# Output of a DFT surrogate for real and hypothetical materials (not first-principles results)

Co3OF7 (P2/m)
functional: ML-r2SCAN+U
G: 40 GPa